# Surrogate-model predictions for materials that may not exist (not calculations)

Calculations on B9ClCuH9Se5 (P-1, no. 2) with ML-r²SCAN+rVV10 yield a bulk modulus divided by modulus of rigidity of 1.95.
Calculations on C2Hf4SSc (P-6m2, no. 187) with ML-r2SCAN yield an elastic stiffness C12 of 81 GPa.
Calculations on CuLi7Lu8Mg48O64 (I4/mmm, no. 139) with ML-r2SCAN yield a cohesive energy per atom of 5.37 eV per atom.
With ML-r2SCAN, we obtain for BaPd2Sn (Pmma) a ρ_0λ product of 20.0 ×10⁻¹⁶ Ω m².